Cm InGa3N4(010) [wurtzite (11-20)]/P-3m1 titanium diselenide (0001) junction by ML-r2SCAN+rVV10 (remark: this method failed a lab check) => interfacial work of separation 0.47 J/m^2
PbMn2F6 (Pmn21), (130) facet, from the bulk band edges by ML-r2SCAN+U => VBM depth below vacuum 6.10 eV
SrZn2O3 (C2/m) by ML-r2SCAN => predicted E_g 2.07 eV
La0.63Mg0.37O1.2N0.077 glass by ML-r2SCAN (remark: a learned potential made the glass) => per-atom formation energy -2.97 eV/atom
Hf10C9 (C2/c), (110) facet by ML-r2SCAN => γ_surf 2.71 J/m^2
Tm2HfCu3SeS5 (P-1) by ML-r2SCAN+rVV10 => bulk modulus K 81 GPa
Ti3V3SbC3O22 (C2) by ML-r2SCAN+rVV10 => valence-band hole effective mass 7.7 mₑ
BaNi(SeO4)2 (P63/mmc), at a temperature of 300 K by ML-r2SCAN+U => isotopically pure κ_ph 2.09 W/mK
Im-3m niobium(110)/P6/mmm NbAu2(10-10) junction, fit 4 by ML-r2SCAN+rVV10 (remark: this method failed a lab check) => interfacial work of separation 4.73 J/m^2
Cs2BaAs2O7 (R-3m) by ML-r2SCAN => valence-band hole effective mass 6.4 mₑ
amorphous Mg49Sr27S14Ta10 oxide by ML-r2SCAN (remark: a learned potential made the glass) => per-atom formation energy -2.99 eV/atom
Al0.6La0.26Hf0.08Si0.06O1.181N0.259 glass by ML-r2SCAN with HSE06's shift (remark: a learned potential made the glass; this method failed a lab check) => predicted Tauc band gap 4.70 eV
InAs0.1875P0.8125/InP on Zn0.375Cd0.625Se(001) by ML-HSE06 with spin–orbit coupling (remark: this method failed a lab check) => hole barrier from InAs0.1875P0.8125 into InP 0.10 eV
Ca8Au2Ga (Cm) by ML-r2SCAN => enthalpy of formation -0.41 eV/atom
NiFe3Al8 (P4/mmm), (110) facet by ML-r2SCAN => WF 4.51 eV
In0.1875Al0.375Ga0.4375As/Al0.125Ga0.875As on AlAs(001) by ML-HSE06 with spin–orbit coupling (remark: this method failed a lab check) => hole barrier from In0.1875Al0.375Ga0.4375As into Al0.125Ga0.875As -0.08 eV
Mg4ZnBe3S8 (C2), (12-1) facet by ML-r2SCAN+rVV10 => γ_surf 0.73 J/m^2
GaAs/Al0.75Ga0.25As0.5P0.5 on GaAs0.1875P0.8125(001) by ML-HSE06 with spin–orbit coupling (remark: this method failed a lab check) => hole barrier from GaAs into Al0.75Ga0.25As0.5P0.5 0.78 eV
Na7CdAgH6Se5 (C2/c), (110) facet by ML-r2SCAN+rVV10 => γ_surf 0.38 J/m^2
HfRh3Ga2 (P-3m1), (01-13) facet by ML-r2SCAN => WF 4.53 eV
FrClO3 (R3m) by ML-r2SCAN => total (electronic + ionic) dielectric constant 5.46
La2RuMgB (P4/mmm) by ML-r2SCAN => plasma frequency 3.93 eV
CdGa2Se4 (C2221) by ML-HSE06 => high-frequency dielectric constant 6.38
K2NpGeS4 (P2/m) by ML-HSE06 => predicted E_g 1.54 eV
Ba3TaAs3O (Pnma), (001) facet by ML-r2SCAN => VBM depth below vacuum 3.36 eV
amorphous Si23Se51Te26 by an ML model of a learned potential => density (d) 3.84 g/cm³
amorphous Cu37Hf24Al21Si18 oxide by ML-r2SCAN+rVV10 (remark: a learned potential made the glass) => mass per unit volume 5.64 g/cm³
CaRh6Bi4 (P-6m2) by ML-r2SCAN => plasma frequency 2.74 eV
Tl2PuI6 (Pna21) by ML-r2SCAN+rVV10 => conduction-band effective mass 11.1 mₑ
Ca2IrNiAl4 (Amm2) by ML-r2SCAN => bulk modulus K 67 GPa
Ag6NiF8 (R-3) by ML-HSE06 => predicted E_g 2.10 eV
monolayer SnO on CuZn(110) by ML-r2SCAN+rVV10 with HSE06 band edges (remark: this method failed a lab check) => electron Schottky barrier 1.44 eV